Learned estimates of DFT results for materials that may not exist

PbGd8O13 (R-3m) by ML-r²SCAN → frequency of the most intense IR-active phonon 217 cm⁻¹